These calculated values have been blurred a little, so none is exact

zinc-blende BAs, complex of C substituting for As and a H interstitial / approximate HSE06 / binding energy with the Fermi level at the valence band's top 2.22 eV
SiGe, ordered as zinc blende (the real alloy is random), Ga on Si's site next to Sb on Si's site / approximate HSE06 / binding energy evaluated at the conduction band's bottom 0.32 eV
4H-SiC, O replacing a C atom beside N on the C site / approximate HSE06 / binding energy (positive if they attract) (N_C(+1) + O_C(0) + 2 e⁻ → N_C–O_C(-1)) 0.92 eV
ZnS in F-43m, Ti migration by the interstitial mechanism, zinc-blende, charge +1, unpaired electrons: 3 / approximate r2SCAN (remark: If the spin changes on the way, to 1 unpaired electrons, the barrier in r2SCAN could be as low as 1.22 eV; If the spin changes on the way, to 1 unpaired electrons, the barrier in HSE06 could be as low as 1.34 eV) / activation energy for migration (in all three dimensions) 1.71 eV
α-Al2O3, complex of a C atom occupying an O site and Zr at an Al site / approximate HSE06 (remark: C_O–Zr_Al(-2) is lower with its parts further apart; C_O–Zr_Al(-2) has rearranged away from the named sites; the host may rearrange around C_O–Zr_Al(-2); C_O–Zr_Al(-3) has rearranged away from the named sites; the host may rearrange around C_O–Zr_Al(-3)) / CBM-referenced depth of ε(-2/-3) 0.15 eV
monoclinic HfO2, In replacing a Hf atom next to an Y_Hf substitution / approximate HSE06 / binding energy (attraction positive) for In_Hf(-1) + Y_Hf(-1) → In_Hf–Y_Hf(-2) 0.01 eV
wurtzite ZnO, Ag on Zn's site next to interstitial Li / approximate HSE06 / binding energy in the neutral charge state 2.32 eV
C in Fd-3m, magnesium atom occupying a carbon site / approximate HSE06 / -1/-2 transition level relative to the CBM (downward) 2.75 eV
wurtzite AlN in P63mc, Zn on the Al sublattice paired with Ti at a site normally held by Al at nearest-neighbour distance / approximate HSE06 / binding energy in the neutral charge state 3.2 eV
HfZrO4 in Pc, La_Zr-Ta_Hf complex, an ordered alloy / approximate HSE06 (remark: some electrons of La_Zr–Ta_Hf(-4) may be the host's own) / energy of the -1/-4 transition above the valence band top 5.45 eV
hafnon, HfSiO4, N_O substitution beside Al replacing a Si atom / approximate HSE06 (remark: Al_Si–N_O(+6) has rearranged away from the named sites; Al_Si–N_O(+6) may not be converged; Al_Si–N_O(+4) has rearranged away from the named sites) / thermodynamic charge transition level (+6/+4) from the valence band 0.48 eV
A-La2O3, Sr on La's site next to interstitial H / approximate HSE06 / binding energy (positive if they attract) (Sr_La(-1) + H_i(-1) → Sr_La–H_i(-2)) 0.08 eV
rock-salt MgO, Li in interstitial configuration in charge state +1 / approximate HSE06 / rate-limiting migration barrier (in all three dimensions) 1.14 eV
bixbyite In2O3, first-neighbour pair formed by one Mg atom in place of a host In atom and the V_In defect / approximate HSE06 (remark: Mg_In–v_In(-4) may not be converged) / position of the -3/-4 level above the VBM 2.71 eV
α-quartz SiO2, F occupying one O site as a nearest neighbour of the Sn_Si substitutional defect / approximate HSE06 (remark: the host may rearrange around F_O(0)) / binding energy (positive if they attract) (between neutral defects) 2.76 eV
zinc-blende InP, substitutional Cd on the In site adjacent to a vacancy left by a missing In atom / approximate HSE06 (remark: Cd_In–v_In can rearrange into a lower defect; at or just beyond a band edge in HSE06) / thermodynamic charge transition level (-3/-4) from the valence band 1.18 eV